Surrogate-model predictions

Fm-3m HoS(100) on I4/m Ti5Te4(110); ML-estimated r²SCAN+rVV10; work of separation: 0.82 J/m²
Fd-3m PrPt2(110) on top of Fd-3m ZrW2(100); ML-estimated r²SCAN+rVV10; work of separation: 4.43 J/m²
Fd-3m YIr2(110) on Pm-3m NbRh3(100); ML-estimated r²SCAN+rVV10; work of separation: 4.49 J/m²
P-421c Pd4Se(100) on top of Pm-3m NdCd(100); ML-estimated r²SCAN+rVV10; work of separation: 4.47 J/m²
Cmcm TiSi2(010) on top of Pmc21 ScAlN2(010) [wurtzite (10-10)]; ML-estimated r²SCAN+rVV10 (remark: this method failed a lab check: work of separation); work of separation: 2.37 J/m²
V(110) on HfO2(111) (baddeleyite structure); ML-estimated r²SCAN+rVV10 (remark: this method failed a lab check: a work of adhesion's change between two substrates); work of separation: 2.44 J/m²
Cmc21 WP2(010) on top of R-3c Ga2O3(01-12); ML-estimated r²SCAN+rVV10 (remark: this method failed a lab check: work of separation); work of separation: 0.83 J/m²
TaN(110) (rock salt type)–Li(110) interface; ML-estimated r²SCAN+rVV10 (remark: this method has passed no lab check, and failed one on pairs that react); work of separation: 2.53 J/m²
R-3m Sr3P2O8(01-15) on top of R-3m SrCN2(11-20); ML-estimated r²SCAN+rVV10; work of separation: 0.82 J/m²
Amm2 BaTiO3(010) on top of P4/nmm ThOSe(001); ML-estimated r²SCAN+rVV10; work of separation: 0.43 J/m²
Fm-3m GdSb(100) on top of Fd-3m Si(100); ML-estimated r²SCAN+rVV10 (remark: this method failed a lab check: work of separation); work of separation: 1.54 J/m²
R-3 MnTiO3(01-12) on top of Pm-3m TlCl(100); ML-estimated r²SCAN+rVV10; work of separation: 0.38 J/m²